Q: What does ML-DFT (r2SCAN) give for Tb2Fe3Mn (space group R-3m) (remark: 4f levels left out)?
A: The estimated E$_g$ is 0.00 eV.

Task: estimate the ML-r²SCAN+rVV10 result for Ba$_6$N$_3$Br$_2$Cl (space group P$\bar{3}$m1).
Answer: conduction-band effective mass 0.61 m₀

Task: estimate the ML-DFT (r2SCAN) result for SrFe$_2$Ge$_{10}$ (space group Cmcm).
Answer: intraband plasma frequency 1.80 eV

Q: What does ML-r²SCAN+rVV10 give for Al$_3$In$_4$GaSn$_8$ (space group P4$_2$/mmc)?
A: The estimated E$_g$ is 0.00 eV.

Q: What does ML-DFT (r2SCAN) give for amorphous SiO2/HfO2 with an oxide layer of 75% Na and 25% La (remark: a learned potential made the glass; this method failed a lab check; the HfO2 is largely crystalline)?
A: The ΔV$_T$ is -1.415 V.

Task: estimate the ML-r²SCAN+rVV10 result for Cd$_2$MgTe$_3$ (space group Cc) (remark: without LO-TO splitting).
Answer: highest optical phonon frequency at Γ 251 cm-1

Task: estimate the ML-DFT (r2SCAN) result for the neutral Va$_{\mathrm{O}}$ defect in HfCu$_3$Bi$_2$P$_6$O$_{23}$ (space group P2$_1$/c) (under oxygen-rich conditions).
Answer: ΔE$_f$ 3.69 eV

Q: What does ML-DFT (r2SCAN) give for a-Fe$_{66}$Ga$_{20}$P$_{10}$Co$_4$ (remark: a learned potential made the glass)?
A: The material density is 7.50 g/cc.

Q: What does an ML model of a dielectric-dependent hybrid+SOC give for the Ba$_{0.5}$Ca$_{0.5}$Hf$_{0.25}$Ti$_{0.75}$O$_3$/CaHfO$_3$ heterojunction, coherently strained to (001)-oriented CaTiO$_3$ (remark: this method failed a lab check)?
A: The E$_c$(CaHfO$_3$) - E$_c$(Ba$_{0.5}$Ca$_{0.5}$Hf$_{0.25}$Ti$_{0.75}$O$_3$) is 2.75 eV.

Q: What does ML-DFT (r2SCAN) give for Y2BeC2 (space group Pmna) (remark: without LO-TO splitting)?
A: The highest optical phonon frequency at Γ is 1031 cm-1.

Task: estimate the ML-DFT (r2SCAN) result for the 6H-SiC(000$\bar{1}$)/OsO$_2$ interface.
Answer: areal energy density of the interface -3.12 J/m2

Q: What does ML-r²SCAN with HSE06 band edges give for the Cl$_{\mathrm{O}}$ defect in Li$_4$UO$_5$ (space group I4/m) (in the growth regime where the defect forms most readily) (remark: further charges may be stable)?
A: The midgap formation energy is 1.21 eV.

Task: estimate the ML-r²SCAN+rVV10 result for amorphous Ge3Te62Se35 (remark: a learned potential made the glass).
Answer: material density 5.29 g/cc

Q: What does ML-r²SCAN+rVV10 give for a TiAl(101)/Ta$_2$O$_5$(100) stack (remark: this method failed a lab check)?
A: The work of interfacial separation per unit area is 1.89 J/m2.

Task: estimate the ML-DFT (r2SCAN) result for the interface between largely disordered BeZr and amorphous ZrO$_2$ (remark: a learned potential made the glass; this method failed a lab check).
Answer: gate electrode EWF 3.61 eV

Q: What does ML-DFT (r2SCAN) give for Ag3I2Cl (space group Cmc21)?
A: The hole effective mass m$_h$* is 1.47 m₀.

Task: estimate the ML model of a dielectric-dependent hybrid+SOC result for the Ca$_{0.5}$Sr$_{0.5}$SnO$_3$/Ca$_{0.5}$Ba$_{0.5}$SnO$_3$ heterojunction, coherently strained to (001)-oriented La$_{0.5}$Y$_{0.5}$Ga$_{0.5}$Sc$_{0.5}$O$_3$ (remark: this method failed a lab check).
Answer: E$_v$(Sr$_{0.5}$Ca$_{0.5}$SnO$_3$) - E$_v$(Ba$_{0.5}$Ca$_{0.5}$SnO$_3$) 0.00 eV

Task: estimate the ML-r²SCAN+rVV10 result for BeAl$_2$Sn$_3$MoO$_{13}$ (space group C2/m).
Answer: estimated E$_g$ 1.90 eV

Task: estimate the ML-DFT (r2SCAN) result for Tc3Pt on amorphous SiO2 (remark: a learned potential made the glass; this method failed a lab check).
Answer: gate electrode EWF 4.45 eV

Q: What does ML-r²SCAN+rVV10 with HSE06 band edges give for hexagonal Ti(0001) deposited on cubic LaN(100) (remark: this method failed a lab check)?
A: The electron barrier height is -0.50 eV.

Task: estimate the ML model of a dielectric-dependent hybrid+SOC result for the β-In$_{0.5}$Al$_{0.5}$GaO$_3$/β-AlGa$_{0.75}$In$_{0.25}$O$_3$ heterojunction, coherently strained to (001)-oriented β-In$_{0.25}$Ga$_{1.75}$O$_3$ (remark: this method failed a lab check).
Answer: E$_c$(β-AlIn$_{0.25}$Ga$_{0.75}$O$_3$) - E$_c$(β-Al$_{0.5}$In$_{0.5}$GaO$_3$) 0.49 eV

Q: What does ML-HSE06+SOC give for Si0.0625Ge0.9375/Si0.9375Ge0.0625 on Ge(001) (remark: this method failed a lab check)?
A: The E$_c$(Si$_{0.9375}$Ge$_{0.0625}$) - E$_c$(Si$_{0.0625}$Ge$_{0.9375}$) is -0.74 eV.

Task: estimate the ML-r²SCAN+rVV10 result for non-crystalline Ta$_2$O$_5$/La$_2$O$_3$-doped TiO$_2$ (17.3 mol% Ta$_2$O$_5$ and 6.2 mol% La$_2$O$_3$) (remark: a learned potential made the glass).
Answer: elastic modulus (E) 107 GPa

Q: What does ML-r²SCAN+rVV10 give for BeCoIrSe$_4$(111) surface (space group P2/m)?
A: The E$_{vac}$ − E$_{VBM}$ is 5.33 eV.

Q: What does ML-hybrid DFT (HSE06) give for Li$_4$Gd$_3$ScCl$_{16}$ (space group C2/m)?
A: The clamped-ion dielectric permittivity ε(∞) is 2.87.

Task: estimate the ML-HSE06+SOC result for the Al$_{0.875}$In$_{0.125}$As/InP heterojunction, coherently strained to (001)-oriented GaAs (remark: this method failed a lab check).
Answer: E$_v$(In$_{0.125}$Al$_{0.875}$As) - E$_v$(InP) -0.10 eV

Task: estimate the ML-DFT (r2SCAN) result for Sr3(PO4)2 (space group C2/c).
Answer: estimated E$_g$ 6.01 eV

Q: What does ML-DFT (r2SCAN) give for La$_4$NiAg$_6$Pt$_3$O$_2$ (space group Pm) (remark: without LO-TO splitting)?
A: The highest optical phonon frequency at Γ is 340 cm-1.

Q: What does ML-hybrid DFT (HSE06) give for Sb on Se's site in Zn8TeSe7 (space group F-43m) (remark: further charges may be stable)?
A: The acceptor ionization energy (0/−) is 0.70 eV.

Task: estimate the ML-DFT (r2SCAN) result for the (130) surface of TaSn5 (space group Cmmm).
Answer: surface energy 0.52 J/m2

Task: estimate the ML-DFT (r2SCAN) result for Ca2CuCl6 (space group P4212).
Answer: K$_0$ 27.8 GPa

Task: estimate the ML-DFT (r2SCAN) result for Na in Ti at 600 K.
Answer: free energy of grain boundary segregation -0.27 eV